Estimates, from a fitted model

ML-estimated enthalpy of formation [eV atom⁻¹]
Zn<sub>4</sub>Cr<sub>3</sub>: -0.03
La<sub>2</sub>Cl<sub>5</sub>: -2.64
TmNbCO6: -2.77
Ag<sub>2</sub>Ta: 0.19
Zr<sub>2</sub>CeO<sub>6</sub>: -3.73
In<sub>12</sub>Cu: -0.03
V<sub>4</sub>GdScO<sub>13</sub>: -2.83
Se2S3: 0.00